Approximate values from a learned model for possibly hypothetical materials

## Pb3Os on amorphous Al2O3
ML-r2SCAN meta-GGA results
remark: a learned potential made the glass
W_sep (unrelaxed): 0.23 J/m2

## K2ZnPtO4 (space group P2/c)
ML-G0W0 with spin-orbit coupling results
predicted band gap E_g: 3.72 eV

## Sr4Al2Si2O11 (space group C2)
ML-r2SCAN meta-GGA results
remark: without LO-TO splitting
maximum zone-center phonon frequency (no LO-TO splitting): 1004 1/cm

## amorphous Hf72Ge28 oxide
ML-r2SCAN+rVV10 results
remark: a learned potential made the glass
formation energy relative to the pure elements: -3.16 eV atom⁻¹